Crystal	Theory	Estimated first layer's gap [eV]
interface of In0.375Al0.1875Ga0.4375As with InxGa1−xP (x = 0.5), (001) orientation, at the in-plane lattice constant of In0.125Al0.875As	ML-HSE06+SOC	1.1
interface of GaAs1−xSbx (x = 0.375) with AlxGa1−xSb (x = 0.3125), (001) orientation, at the in-plane lattice constant of GaSb	ML-HSE06+SOC	0.24
interface of AlxGa1−xP (x = 0.5) with In0.0625Al0.9375As0.125P0.875, (110) orientation, at the in-plane lattice constant of AlP	ML-HSE06+SOC	2.2
interface of In0.5625Ga0.4375As0.5625P0.4375 with AlxGa1−xSb (x = 0.4375), (001) orientation, at the in-plane lattice constant of GaAs	ML-HSE06+SOC	1.1